Surrogate-model predictions

Compound & Symmetry & Case & Functional & Result \\
\hline
α-Al2O3 & R-3c & Na on Al's site next to interstitial H & ML-predicted HSE & complex binding energy (Na_Al^-2 + H_i^+1 ⇌ (Na_Al-H_i)^-1, positive means attraction) 1.58 eV \\
zinc-blende GaAs & F-43m & Mg on Ga's site next to Y on Ga's site & surrogate HSE & complex binding energy (Fermi level at the conduction band minimum, positive means attraction) -0.01 eV \\